Machine-learning estimates, not calculations

hexagonal C(0001)/SrAg5(10-10) junction by ML-predicted r2SCAN+rVV10 -> work of separation 0.69 J/m²
Fe(110)/N-terminated Ti3AlN(111) interface by ML-predicted r2SCAN+rVV10 (remark: this method has passed no lab check, and failed one on pairs that react) -> work of separation 4.01 J/m²